crystal & space group & theory & bulk modulus [GPa] \\
\hline
CdSe & F$\bar{4}$3m, #216 & ML-r2SCAN & 51.1 \\